crystal, symmetry, theory, remark, result
BaHfZn₂Ge₁₁N₁₈, "P2₁2₁2₁, orthorhombic", ML-r²SCAN, -, average electron effective mass 0.28 m_e
LaMg₂TaN₄, "Pmn2₁, orthorhombic", ML-r²SCAN, without LO-TO splitting, ω_max(Γ) 825 1/cm